Estimates, from a fitted model

# ML-estimated workfunction [eV]; ML-estimated maximum zone-centre phonon frequency [wavenumbers]; ML-estimated polycrystalline bulk modulus [GPa]; ML-estimated thermal expansion coefficient [10⁻⁶/K]
LiTe₁₂: 4.93, 229, 25.1, 22.7
RbI3O2: 4.64, 579, 14.5, 39.8
CH5N2GeO3: 5.04, 3381, 19.5, 23.5
Zn₁.₃₄Sn₀.₆₆N₂: 4.69, 691, 142, 5.7
KNiAs: 1.63, 297, 34.8, 25.7
S₃ScTl: 4.49, 399, 41.7, 14.5
C₂Sn: 4.52, 942, 170, 4.4
Y2CdGe2 (P4/mbm): 3.76, 235, 79, 13.0
Fe₀.₉₁Co₀.₀₉Se: 4.95, 281, 38.8, 17.1
Nb₃S₄: 4.69, 419, 102, 9.9
C₂Rb: 2.83, 2180, 22.0, 28.1
AlB₆: 4.81, 1180, 172, 7.4
NiO₂Sb: 4.95, 621, 93, 11.1
O₉Sb₅Sr₂: 4.71, 714, 32.5, 14.0
CdMg4C6O6Br4S6: 5.05, 1661, 17.1, 15.7
CsFe₂P₂: 1.55, 415, 48.5, 17.1
PGe2: 4.88, 346, 44.5, 10.8
La₀.₆₆Eu₀.₃₄B₆: 2.74, 1290, 166, 5.4
Li₁₅Si₁.₆C₂.₄: 3.07, 635, 31.0, 26.8
PRb₃: 2.02, 153, 14.4, 40.0
AlSiTe: 5.04, 500, 30.9, 8.6
CdSe₀.₅Te₀.₅: 4.87, 177, 47.2, 4.6
CuO₂Zn: 5.97, 592, 125, 8.6
GaO₁₃Ta: 6.10, 1321, 22.8, 20.0
Sr₂.₇Y₁.₃Bi₃: 3.23, 156, 39.5, 15.4
Ge12Li (P6/mmm): 4.55, 328, 63, 13.8
NeTc: 4.21, 435, 107, 14.1
La₃Rh₆Zr: 2.94, 230, 120, 11.4
Ni₂Pt₆Ti: 5.28, 233, 245, 10.6
Y4Si3Pd3: 3.40, 332, 105, 11.4
Al₀.₀₅Ga₀.₉₅Se: 5.28, 350, 33.1, 9.7
Au₃Sr₅: 2.64, 132, 31.8, 22.5